Machine-learning estimates for possibly hypothetical materials

We ran ML-DFT (r2SCAN) on orthorhombic PuZn₂ [Immm, #71] and found that its cohesive energy is 2.34 eV/atom.
When Ta2Mn13Co8Ru6 [Fm-3m] is calculated with ML-DFT (r2SCAN), the size of the spin polarisation at Fermi level is 34.1 %.
We ran ML-r²SCAN+rVV10 on Ba7CaTi8O24 [P-1] and found that its cohesive energy is 6.62 eV/atom.
When monoclinic Ca₃Ge₆S₁₆ [C2/c, #15] is calculated with ML-r²SCAN+rVV10, the gap slope with pressure is -5 meV/GPa.
We ran ML-hybrid DFT (HSE06) on tetragonal SrZnS₂ [P4/mbm, #127] and found that its reflectance below the gap is 0.145.
When Cs2Cd(SeO3)2 [R-3m] is calculated with ML-r²SCAN shifted to the HSE06 gap, the refractive index at 589 nm (across c) is 1.87.
We ran ML-DFT (r2SCAN) on cubic HgSc₂S₄ [Fd-3m, #227] (at 300 K) and found that its lattice thermal conductivity in 100 nm grains is 1.92 W/(m K).
When monoclinic Co₄PtGe [C2/c, #15] is calculated with ML-DFT (r2SCAN), the resistivity times mean free path along worst axis is 15.3 ×10⁻¹⁶ Ω m².
When cubic Zr₄Re₂N [Fd-3m, #227] is calculated with ML-DFT (r2SCAN), the states at Fermi level is 0.580 per eV per atom.
When tetragonal Sr₃In₄Ni₂Sn₆Ir₆ [P4/mbm, #127] is calculated with ML-DFT (r2SCAN), the elastic constant (C13) is 80 GPa.
We ran ML-DFT (r2SCAN) on La5Y5CS8N [R-3m] and found that its elastic constant (C11) is 156 GPa.
When tetragonal Cs₂PdTe₂ [P4₂/m, #84] is calculated with ML-r²SCAN shifted to the HSE06 gap + spin-orbit coupling, the onset of direct absorption at 1 per μm is 1.81 eV.